At the ML-HSE06 with spin–orbit coupling level, the interface of Ga0.5625Al0.4375As with Al0.5In0.5P, (001) orientation, at the in-plane lattice constant of GaAs shows an estimated energy gap of the first layer of 1.93 eV.

According to ML-r2SCAN meta-GGA, Ga6Ge2S7Se7Zn [P21, no. 4] has a maximum longitudinal piezoelectric voltage coefficient of 27 mV m/N.